Machine-learning estimates, not calculations

| formula | method | remark | work per unit area to separate the interface into two free surfaces [J/m^2] |
|---|---|---|---|
| body-centered tetragonal protactinium(110) grown on orthorhombic RbO(011) | surrogate r2SCAN+rVV10 | this method failed a lab check: work of separation | 1.2 |
| hexagonal Sc5Ge3(10-10) grown on tetragonal lanthanum oxychloride (001) | surrogate r2SCAN+rVV10 | this method failed a lab check: work of separation | 0.8 |
| monoclinic Pt3Si(110) grown on rhombohedral scandium chloride (0001) | surrogate r2SCAN+rVV10 | this method failed a lab check: work of separation | 0.3 |
| Pm-3m LuPd(100) on P63/mmc InGaO3(10-12) | surrogate r2SCAN+rVV10 | this method failed a lab check: work of separation | 4.5 |
| hexagonal potassium antimonide (0001) grown on trigonal CaMg2Sb2(0001) | surrogate r2SCAN+rVV10 | - | 0.5 |
| cubic LaNi2(100) grown on tetragonal Ba2HfS4(001) | surrogate r2SCAN+rVV10 | this method failed a lab check: work of separation | 1.3 |
| Pmn21 AgCd2GaS4(100) on Cmce KO(010) | surrogate r2SCAN+rVV10 | - | 0.7 |
| I4/mmm Pt2Si(112) on P4/nmm TaMoN(001) | surrogate r2SCAN+rVV10 | - | 1.9 |
| cubic Co2MnSi(111) grown on rhombohedral sodium lutetium sulfide (0001) | surrogate r2SCAN+rVV10 | this method failed a lab check: work of separation | 1 |
| NaCl-type indium monotelluride (100) grown on chalcopyrite-type CuPN2(101) | surrogate r2SCAN+rVV10 | this method failed a lab check: work of separation | 1.6 |
| Fm-3m Pt(111) on P-3m1 MgCl2(0001) | surrogate r2SCAN+rVV10 | this method failed a lab check: work of separation | 0.4 |
| rhombohedral Ba2PCl(10-14) grown on hexagonal beryllium oxide (11-20) | surrogate r2SCAN+rVV10 | - | 0.6 |
| MgCu2-type YNi2(110) grown on face-centered cubic platinum(111) | surrogate r2SCAN+rVV10 | - | 4.8 |
| tetragonal molybdenum disilicide (110) grown on hexagonal close-packed lutetium(0001) | surrogate r2SCAN+rVV10 | - | 3.5 |
| cubic cadmium telluride (110) grown on orthorhombic barium zinc oxysulfide (110) | surrogate r2SCAN+rVV10 | - | 0.8 |
| I-42d ZnGeP2(110) on Immm CsS(101) | surrogate r2SCAN+rVV10 | - | 0.5 |
| WC-type zirconium monotelluride (10-10) grown on cubic holmium monotelluride (100) | surrogate r2SCAN+rVV10 | - | 0.7 |
| trigonal discandium carbide (0001) grown on tetragonal strontium molybdate (001) | surrogate r2SCAN+rVV10 | this method failed a lab check: work of separation | 2.2 |
| P6/mmm LaZn5(0001) on Pm-3m YbPd(111) | surrogate r2SCAN+rVV10 | - | 3 |
| Fm-3m PrN(100) on F-43m AlAs(100) | surrogate r2SCAN+rVV10 | - | 1.3 |
| P63/mmc Hf(0001) on I-42d CuGaS2(103) | surrogate r2SCAN+rVV10 | this method failed a lab check: work of separation | 3 |
| orthorhombic Ru2Si(010) grown on orthorhombic chrome carbide (001) | surrogate r2SCAN+rVV10 | - | 5 |
| orthorhombic perovskite SrNbO3(010) grown on trigonal dititanium oxide (01-11) | surrogate r2SCAN+rVV10 | - | 2.8 |
| cubic copper(I) chloride (100) grown on monoclinic lanthanum disilicate (011) | surrogate r2SCAN+rVV10 | - | 1.1 |
| I4/m Nb4N5(001) on Pm-3m LaSn3(100) | surrogate r2SCAN+rVV10 | - | 2.1 |
| full-Heusler Co2FeAl(111) grown on rhombohedral RbHoSe2(0001) | surrogate r2SCAN+rVV10 | this method failed a lab check: work of separation | 0.4 |
| Cmc21 Rb2S3(010) on Fm-3m CdO(100) | surrogate r2SCAN+rVV10 | - | 0.5 |
| tetragonal germanium dioxide (100) grown on cubic rubidium fluoride (100) | surrogate r2SCAN+rVV10 | - | 0.2 |
| trigonal zirconium ditelluride (0001) grown on cubic silicon(111) | surrogate r2SCAN+rVV10 | this method failed a lab check: work of separation | 1.2 |
| P6/mmm HfB2(10-11) on Fm-3m RbBr(100) | surrogate r2SCAN+rVV10 | this method failed a lab check: work of separation | 0.5 |
| cubic FeCo(110) grown on cubic AuZn(110) | surrogate r2SCAN+rVV10 | - | 3.4 |
| Fm-3m Rh(111) on Fd-3m Ti2C(111) | surrogate r2SCAN+rVV10 | - | 6.2 |